* Zn0.25Cd0.75Se/Si0.5Ge0.5 on InP(001): ML-HSE06 + SOC (remark: this method failed a lab check) valence band offset Ev(first layer) − Ev(second layer) -1.1 eV
* CaYCuTe2S (Cmcm): ML-r²SCAN bulk modulus B0 52 GPa
* LaCrNiP2 (I-4m2): ML-r²SCAN predicted Eg 0.0 eV
* cobalt(0001)/rutile-type iridium oxide (110) interface: ML-r2SCAN+rVV10 (remark: this method failed a lab check) ideal work of separation 2.9 J/m^2
* triclinic Cs2TcO3F3 (P1, No. 1): ML-r²SCAN average lattice thermal conductivity κL at 300 K without isotope scattering (Boltzmann transport equation, r2SCAN) 0.6 W/m·K
* rhombohedral SrSn7SeS15 (R-3m, No. 166): ML-HSE06, on the structure from r2SCAN+rVV10 high-frequency dielectric constant (HSE06) 6.3
* monoclinic Y3BiTe2 (C2/m, No. 12): ML-r²SCAN modulus of rigidity 32 GPa
* a-Si0.31Se0.16S0.53: ML-r2SCAN with HSE06's shift (remark: a learned potential made the glass; this method failed a lab check) predicted Tauc-plot optical bandgap 3.1 eV
* β-Al0.75Ga1.25O3/β-Al1.25Ga0.75O3 on β-Ga2O3(−201): an ML model of a dielectric-dependent hybrid + SOC (remark: this method failed a lab check) conduction band offset Ec(second layer) − Ec(first layer) 0.4 eV
* a-Ag0.06Ge0.14Te0.13Se0.67: ML-r2SCAN+rVV10 (remark: a learned potential made the glass) mass density 4.8 g/cm3
* cadmium sulfide (10-10)/YGa2 interface: ML-r²SCAN specific interfacial energy -0.6 J/m^2
* a-ScMgOxNy (Sc:Mg = 51:49, O:N = 93:7): an ML model of a learned potential mass density 3.5 g/cm3